Neural-network predictions for materials that may not exist

Compound & Space group & Case & Method & Remark & Result \\
\hline
Sr3NBr3 & P21/m, monoclinic & (001) surface & ML-r²SCAN+rVV10 & - & VBM depth below vacuum 4.9 eV \\
Nb6AlSb & Pm-3 & (210) surface & ML-PBEsol & - & electron work function 4.1 eV \\
crystalline W3Ru/a-HfSiO4, interfacial oxygen 2 nm⁻² & - & - & ML-r2SCAN & a learned potential made the glass; this method failed a lab check & effective workfunction Φ_eff 4.6 eV \\
NdIrGe & Pnma & - & ML-r2SCAN & - & free-carrier plasma frequency 2.9 eV \\
amorphous Si65Al23Ca12 oxide & - & - & ML-r²SCAN+rVV10 & a learned potential made the glass & formation energy E_f -3.1 eV per atom \\
intermetallic Zr4CoAg & P4/mcc, tetragonal & - & ML-r2SCAN & - & ΔHf -0.1 eV per atom \\
cristobalite-He II (HeSiO2) & - & - & ML-r2SCAN & - & hole mass 2.3 m0 \\
gallium-germanium-antimony-selenium glass (9 at.% Ga, 14 at.% Ge, 11 at.% Sb and 66 at.% Se) & - & - & ML-r²SCAN+D3 & a learned potential made the glass & energy of formation -0.3 eV per atom \\
sodium manganese tin sulfide Na2MnSn2S6 & C2/m, monoclinic & - & ML-r2SCAN & - & modulus of rigidity 25 GPa \\
SiB1.182N0.848 glass (3.157 g/cc) & - & - & ML-r²SCAN+rVV10 & a learned potential made the glass & Young's modulus 314 GPa \\
magnesium titanium oxide MgTiO3 & R-3, rhombohedral & Al_{O} center & ML-r²SCAN with HSE06 band edges & further charges may be stable & charge-state transition level (+/0) referenced to the VBM 4.0 eV \\
WY/a-HfO2 & - & - & ML-r2SCAN & a learned potential made the glass; this method failed a lab check & effective workfunction Φ_eff 3.3 eV \\
zirconium molybdenum nitride Zr3MoN6 & C2/m, monoclinic & - & ML-r2SCAN & - & ΔHf -1.3 eV per atom \\
MgAlPTe & Pca21 & - & ML-HSE06 & - & predicted Eg 2.8 eV \\
lanthanum magnesium germanide LaMgGe2 & I41/amd, tetragonal & (112) surface & ML-r2SCAN & - & electron work function 3.7 eV \\
TaCu2 & P6/mmm & - & ML-r2SCAN & - & direction-averaged coefficient of linear thermal expansion (CLTE) at 300 K 9 ppm/°C \\
zirconium tungsten nitride Zr4WN4 & I4/m, tetragonal & - & ML-r2SCAN & - & predicted Eg 0.0 eV \\
La3Se4/O-terminated diamond(111) & - & - & ML-r²SCAN with HSE06 band edges & this method failed a lab check & n-type Schottky barrier height 3.7 eV \\
intermetallic CaAg4Au4 & I4/mmm, tetragonal & - & ML-r2SCAN & - & predicted Eg 0.0 eV \\
yttrium tantalum silicide YTaSi2 & P21/m, monoclinic & (11-2) surface & ML-r2SCAN & - & electron work function 4.0 eV \\
Ba3Be5VAs6Os6 & C2/m, monoclinic & - & ML-r2SCAN & - & predicted Eg 0.0 eV \\
BaTiAl3O9 & P2/m & (100) surface, from the bulk band edges & ML-r2SCAN & - & VBM depth below vacuum 5.4 eV \\
P & Cmce, orthorhombic & isolated Mn solute atom & ML-r²SCAN+rVV10 & - & ΔH_sol (elemental solute reference) 0.6 eV \\
C2SF6 & P21/m, monoclinic & - & ML-r²SCAN+rVV10 & - & electron effective mass 4 m0 \\